Machine-learning estimates for real and hypothetical materials

Q: What does ML-r²SCAN with HSE06 band edges give for a Mg-on-La antisite (MgLa) in Mg2LaTaO6 (#14) (remark: further charges may be stable)?
A: The charge-state transition level (-/0) referenced to the VBM is 1.10 eV.